# Approximate values from a learned model for known or invented materials

When BiGeAlO₅ (P3₁) is calculated with ML-DFT-r2SCAN, the electronic permittivity by r2SCAN is 3.78.
We ran ML-DFT-r2SCAN on PbF₂ (Fm3̄m) and found that its electronic permittivity by r2SCAN is 3.23.
When LaBe₃CoAlO₇ (P31c) is calculated with ML-DFT-HSE06, the electronic permittivity is 3.54.
We ran ML-DFT-HSE06 on Ba₂YSbO₆ (Fm3̄m) and found that its electronic permittivity is 3.80.